Estimates, from a fitted model

Columns: ML-estimated lattice contribution to the thermal conductivity [W/(m K)]; ML-estimated formation energy [eV/atom]; ML-estimated melting temperature [K]
Na2ZnGeTe4 = 0.54 -0.60 941
GeSeO (P-3m1) = 4.5 -1.0 960
SmPdSb = 3.6 -1.2 1730
Ni5MgCu4Y2 = 5.0 -0.29 1309
Al6Nb15Sr5Sb18P4 = 3.1 -0.62 1695
CoNiSb6 = 3.8 -0.15 958
SnLa3BTe7 = 0.65 -1.2 1341
Ag2HgSnTe4 = 0.51 -0.15 854
SnGe13Te6Se9 = 0.8 -0.25 798
ZrSeP = 7.5 -1.3 1729
V2CaSb2 = 5.4 -0.53 1613